Machine-learning estimates (not first-principles results)

| compound | space group | system | theory | remark | result |
|---|---|---|---|---|---|
| Ca₂ThS₄ | Pbam | - | ML-HSE06 | - | predicted band gap 3.32 eV |
| amorphous Sr0.7Ti0.3O0.37N0.86 on GaP | - | - | ML-r²SCAN with hybrid band edges | a learned potential made the glass; this method failed a lab check | electron barrier 0.39 eV |
| Ba₂MgBiSb | Cmc2₁ | - | ML-HSE06 | - | predicted band gap 1.13 eV |
| boron subarsenide (B₆As) | Cmce | (131) facet | ML-r2SCAN | - | ionization energy 5.67 eV |
| W6RuC7 | P63/mmc | (10-13) surface | ML-r2SCAN | - | work function 4.73 eV |
| Cs9Ca4Cd2Cl6F15 | I4/mmm | - | ML-HSE06 | - | predicted band gap 6.13 eV |
| Mn2NiMg | I4/mmm | (001) surface | ML-r2SCAN | - | work function 3.64 eV |
| interface of AlAs₀.₄₃₇₅P₀.₀₆₂₅Sb₀.₅ with In₀.₁₈₇₅Al₀.₈₁₂₅As₀.₄₃₇₅Sb₀.₅₆₂₅, (001) orientation, at the in-plane lattice constant of InP | - | - | ML-HSE06 with spin–orbit coupling | this method failed a lab check | electron barrier from the first layer into the second 0.11 eV |
| ZnHf₂N₃ | R3m | neutral nitrogen vacancy, N-rich limit | ML-r2SCAN | - | formation energy 2.90 eV |
| Ba(110) coating on TiC(001) | - | - | ML-r²SCAN+rVV10 | this method failed a lab check | work of separation 1.36 J/m² |
| bilayer NbFeSe5 | - | - | ML-r²SCAN+rVV10 | this method failed a lab check | work of separation 0.361 J/m² |
| BaSb₃Te₅Se₄ | P-6m2 | - | ML-r²SCAN+rVV10 | - | predicted band gap 0.00 eV |
| Ba2Sn | Pnma | V on Sn's site | ML-r²SCAN with HSE06 band edges | further charges may be stable | transition level above valence band (0/-1) 0.36 eV |
| dimanganese arsenide (Mn₂As) | P-62m | (10-10) facet | ML-r2SCAN | - | surface energy 0.95 J/m2 |
| MgH₆CSeO₆ | P2₁/c | - | ML-r²SCANh | - | static dielectric constant 4.81 |
| Cd in Mo at 850 K | - | - | ML-r2SCAN | - | free energy of segregation to grain boundaries -0.97 eV |